To the reader: each result here is what a machine-learned model estimates the named functional would give, not a calculation or measurement. Some random noise has been added.

Here the relaxed work of adhesion for the interface between cobalt(0001) and Al-terminated lithium aluminate (101) containing nitrogen impurities at 1.1e15 cm⁻² (remark: not checked against measurements) is given by surrogate r²SCAN as about 1.18 J m⁻².
Entry for copper(001) bonded to polar orthorhombic hafnia-type hafnium oxide (110) with boron at a coverage of 0.58 ML in between (remark: this method failed a lab check: a work of adhesion's change between two substrates): surrogate r2SCAN+rVV10 relaxed separation energy per unit area = 1.7 J m⁻².
For a system consisting of the interface between nickel(001) and TiO2-terminated barium titanate (001) containing an amount of boron equivalent to 0.15 ML (remark: not checked against measurements), the surrogate r²SCAN work of adhesion (energy per area to part the interface into relaxed surfaces, leaving the impurity where the energy is lower) is 1.88 J m⁻².
Surrogate r²SCAN | the tin(100)/potassium chloride (001) boundary decorated with 6.9e14 carbon atoms per square centimetre (remark: not checked against measurements) | relaxed film-substrate work of separation | 0.0 J m⁻²
Surrogate r2SCAN+rVV10 predicts the relaxed adhesion energy (work per area to split the interface, minimized over which surface keeps the impurity) for ruthenium dioxide (110) covered first with 6.4 chromium atoms per square nanometre and then with platinum(111) (remark: this method has passed no lab check, and failed one on pairs that react) to be 2.4 J m⁻².
With exchange and correlation described by surrogate r²SCAN, the relaxed separation work (lower of the values for leaving the impurity on the film or on the substrate) for the bismuth(0001)-on-tungsten carbide-type tantalum nitride (10-10) interface carrying 8.9 zirconium atoms per square nanometre (remark: not checked against measurements) is 2.01 J m⁻².
Based on surrogate r²SCAN, the work of separation for the platinum(001)-on-tetragonal zirconia-type zirconia(001) interface carrying 10.8 atoms/nm² of sulfur (remark: not checked against measurements) is estimated at 0.3 J m⁻².
At the surrogate r2SCAN+rVV10 level, the separation energy per unit area (after relaxation, impurity kept on the side that minimizes the energy) for a film of palladium(111) on niobium pentoxide (111) with 1/3 ML of nitrogen at the interface (remark: this method failed a lab check: a work of adhesion's change between two substrates) is 0.68 J m⁻².
Using surrogate r²SCAN, we find that the interfacial work of separation (both surfaces relaxed, impurity retained by the one that binds it more strongly) for ruthenium(0001) deposited over magnesium at 11.9 atoms per nm² on B-terminated scandium diboride (11-21) (remark: not checked against measurements) is 2.3 J m⁻².
The separation energy per unit area (after relaxation, impurity kept on the side that minimizes the energy) that surrogate r²SCAN assigns to gold(111) on MoN-terminated molybdenum mononitride (11-20) with chlorine at a coverage of 0.31 ML between them (remark: not checked against measurements) is 0.0 J m⁻².
